Compound  Space group  Method  gap to the next-higher conduction band [eV]
triclinic KZn7AsS2O12  No. 1  ML-r²SCAN  1.97
tetragonal Zn3CoMo4Pt4O24  No. 102  ML-r²SCAN  0.08
monoclinic KPbNO4  No. 11  ML-r²SCAN  0.09
triclinic CaCu2P2Se6  No. 2  ML-r2SCAN+rVV10  0.31